Neural-network predictions for known or invented materials (not simulated directly).

ML-r2SCAN+rVV10 with HSE06 band edges predicts that Ni(111) on NaF(110) (rock salt structure) has an electron barrier of 3.4 eV.
ML-r²SCAN predicts that Nd4Mg3TiIr3Rh (space group Cmmm, No. 65) has a phonon-limited resistivity at 300 K of 59 μΩ cm.
ML-r2SCAN+rVV10 with HSE06 band edges gives hexagonal Zr5Al3C(10-11)/zircon TbVO4(110) (remark: this method failed a lab check; 4f levels left out) an electron barrier of 0.4 eV.
ML-r2SCAN, quasi-harmonic to first order gives Fe4Co3PtSi16 (space group P4/mmm, No. 123) a mean linear thermal expansion at 300 K by r2SCAN of 8 10⁻⁶/K.
ML-r2SCAN+rVV10 predicts that AgNb2Se6 (space group C2/m, No. 12) has a bulk modulus of 42 GPa.
ML-HSE06 gives NH4FePTe4·H2Te (space group Pc, No. 7) an electronic permittivity of 9.
ML-RPBE gives the (001) facet of Al7Zn6In8SiGe2As20 (space group Cm, No. 8) an adsorption energy of N by RPBE of 0.6 eV.
ML-r²SCAN gives the (100) facet of Na3SrV4O12 (space group Im-3, No. 204) a work function of 3.8 eV.
ML-r²SCAN predicts that YNiSi2 (space group P4/nmm) has a shear modulus of 69 GPa.
ML-r2SCAN+rVV10 with HSE06 band edges gives Pt3Sn(111)/1L-arsenene (remark: this method failed a lab check) an electron barrier of 0.7 eV.
ML-r²SCAN predicts that crystalline Mo3BaC4 on amorphous Al2O3 (remark: a learned potential made the glass) has a unrelaxed work of separation of 1.7 J/m².
ML-r2SCAN with HSE06 band edges gives the β-Ga2O3(001)–VNi2 interface (remark: this method failed a lab check) an electron barrier of 0.2 eV.
ML-r²SCAN gives the Pt–V exchange defect in NbVPt2 (space group Cmmm, No. 65) (charge: 0) an energy to exchange two nearby atoms of 1.1 eV.
ML-r2SCAN+rVV10 gives Ni(111) deposited on Nb2C(01−12) (anti-CdI2 structure) (remark: this method failed a lab check) a work of separation of 3.9 J/m².
ML-r2SCAN+U gives NiBiAlS4 (space group P4_122, No. 91) an electron effective mass of 1.2 electron masses.
ML-r²SCAN gives Bi6ZnO4(NbO4)4 (space group P1) a shear modulus of 49 GPa.
ML-r2SCAN+rVV10 with HSE06 band edges predicts that a Sn-on-In substitution in LiIn3As2Se2 (space group P-4m2, No. 115) (remark: further charges may be stable) has a transition level above valence band (0/-1) of 1.3 eV.
ML-r2SCAN+rVV10 predicts that glassy In0.59Ga0.27Mg0.14O1.43 (remark: a learned potential made the glass) has a density of 6.1 g/cm³.
ML-r²SCAN gives Pt and Mg on each other's sites in Gd2MgPtS6 (space group C2/m) (charge: 0) an energy to exchange two nearby atoms of 1.4 eV.
ML-HSE06 predicts that N on Te's site in Ag2HfTe3 (space group C2/m) (remark: further charges may be stable) has a transition level above valence band (0/-1) of 0.0 eV.
ML-HSE06 predicts that Ba6Mg3As2PSe15 (space group P21/m) has an estimated band gap of 0.3 eV.
ML-r²SCAN gives a film of crystalline Hf3WN4 on amorphous HfSiO4 (remark: a learned potential made the glass; this method failed a lab check) an effective work function of 4.9 eV.
ML-r²SCAN gives Cs3OsH7 (space group Fmm2, No. 42) (at 300 K) an isotopically pure lattice thermal conductivity of 1.3 W/(m K).
ML-r²SCAN gives amorphous SiO2/HfO2 with an oxide layer of 75% Ra and 25% Sr (remark: a learned potential made the glass; this method failed a lab check; the HfO2 is largely crystalline) a threshold shift of -1.19 V.